Estimates from a network trained on simulations for known or invented materials (not simulated directly):

With ML-r2SCAN, we obtain for a-Al2O3 with an IrSc metal gate (remark: a learned potential made the glass) a work of separation W_sep without relaxation of 3.18 J/m2. With ML-r2SCAN, we obtain for a-HfO2 with a Hf3Pd metal gate (remark: a learned potential made the glass) a work of separation W_sep without relaxation of 3.70 J/m2.